Estimated by a model fitted to DFT

* 4H-silicon carbide in #186, (F_C–S_Si) defect complex: estimated HSE (remark: shallow levels aren't counted) transition level ε(2+/1+) measured down from the CBM 1.73 eV
* hexagonal germania, (Hf_Ge–Na_Ge) defect complex: estimated HSE (remark: shallow levels aren't counted) transition level ε(1-/2-) measured down from the CBM 2.28 eV
* m-hafnia, (Ba_Hf–Cu_Hf) defect complex: surrogate HSE (remark: shallow levels aren't counted) transition level ε(2-/3-) measured down from the CBM 3.55 eV
* bixbyite indium(III) oxide in #206, (Al_In–C_i) defect complex: ML-HSE (remark: shallow levels aren't counted) transition level ε(4+/2+) measured down from the CBM 0.77 eV
* ZB gallium arsenide, (P_Ga–H_i) defect complex: surrogate HSE (remark: shallow levels aren't counted) transition level ε(1+/1-) measured down from the CBM 0.09 eV
* wurtzite aluminum nitride, (As_N–N_i) defect complex: estimated HSE (remark: shallow levels aren't counted) transition level ε(0/1-) measured down from the CBM 2.6 eV
* beta-silicon nitride, (Ag_Si–P_N) defect complex: ML-estimated HSE (remark: shallow levels aren't counted) transition level ε(2-/3-) measured down from the CBM 2.11 eV
* baddeleyite (zirconium dioxide), (Ga_O–N_O) defect complex: surrogate HSE (remark: shallow levels aren't counted) transition level ε(2+/0) measured down from the CBM 2.17 eV